# Approximate values from a learned model for real and hypothetical materials

The (100) facet of hafnium nickel phosphide (Hf4NiP) in #97 was studied in ML-r²SCAN, where its surface energy γ equals 2.1 J/m^2. Within ML-r²SCAN, the ErGeH (131) surface in #63 is found to have a surface energy γ of 1.1 J/m^2. Within ML-r2SCAN+rVV10, the (103) facet of barium indium arsenide (BaIn2As2) in #105 is found to have a surface energy γ of 0.7 J/m^2. Within ML-r²SCAN, the (001) surface of Er2ZnO4 in Pnma is found to have a surface energy γ of 1.1 J/m^2.